ML-r²SCAN+rVV10 with HSE06 band edges gives the point defect C(O) in cadmium telluromolybdate in P-42_1m (in the growth that favours it most) (remark: further charges may be stable) a midgap formation energy of 4.58 eV.
ML-r²SCAN with HSE06 band edges predicts that the point defect V(Ta) in RbTa3O6(SeO3)2 in P-3m1 (in the growth that favours it most) (remark: further charges may be stable) has a midgap formation energy of 4.76 eV.